Zn3P2 (001) on top of CaS (100) | ML-r2SCAN+rVV10 with HSE06 band edges | valence band step from the substrate to the film: 2.54 eV
AgFeS2 in I-42d, at 300 K | ML-r2SCAN+rVV10 | isotopically pure lattice thermal conductivity: 1.15 W m-1 K-1